Machine-learning estimates

| compound | symmetry | theory | remark | result |
|---|---|---|---|---|
| tetragonal Nd₅Cu₂Sb | I4/mcm, tetragonal | ML-r2SCAN | - | modulus of rigidity 17.7 GPa |
| Ca4As3 | Pbam | ML-r2SCAN+rVV10 | without LO-TO splitting | top zone-centre optical mode 265 cm-1 |